Estimates, from a fitted model

For each compound: ML-estimated band gap [eV]; ML-estimated Debye temperature θ_D [K]; ML-estimated microhardness [GPa]; ML-estimated bulk modulus B [GPa]
Li7Cu2O6 2.08, 587, 5.2, 74
Cu2Sn0.54Si0.46S3 1.46, 307, 3.2, 77
Ti2AgBiO6 2.74, 387, 5.8, 130
Cs2NaLaF6 9.38, 241, 1.6, 33
Sr2Cd5TeP4O20 4.28, 389, 4.3, 90
KZrTm0.05Cu0.95S3 1.48, 270, 2.2, 44
Ge0.11TePb0.89 0.29, 171, 0.43, 41
PtAlBr4 2.57, 129, 1.4, 13
Zn0.8Cd0.2Ga2Se4 2.41, 252, 2.9, 46
Ga0.5Sc0.5NbO4 4.36, 527, 10, 200
GaH12Cl3O15 6.88, 316, 1.0, 18
Co(GeP)3 0.87, 467, 8, 100
Rb0.99K0.01AuCl4 2.36, 121, 0.63, 13
TaCl2O 1.71, 218, 3.4, 41
Si0.3Ge0.7O2 5.87, 437, 9, 53
KLuSnS4 2.44, 206, 1.9, 30
MoS4I 1.49, 180, 1.3, 18
Ba3Dy2P4S15.95O0.05 3.33, 241, 2.3, 34
RbYSe2 3.23, 236, 1.7, 39
K3TbAs2O8 5.17, 341, 2.6, 51
LiSi1.98Hf0.02N3 6.20, 937, 18, 170
CoH10C4Br2ClO 3.06, 232, 1.3, 12
NaBiSnS4 1.56, 217, 1.1, 33
Na6Te18Ge3Bi4Zn3 0.73, 150, 1.2, 23